Estimated by a model fitted to DFT

Crystal; System; Method; Stabilization energy of the pair in Cu_i(+2) + O_i(0) → Cu_i–O_i(+2) [eV]
polar orthorhombic HfO2; oxygen interstitial beside a Cu_i interstitial; surrogate HSE06; 0.21